Values estimated by a neural network

ML-r2SCAN+rVV10 run on PNCl2(100) surface in Cmc21, orthorhombic, from the bulk band edges finished: ionization potential = 7.30 eV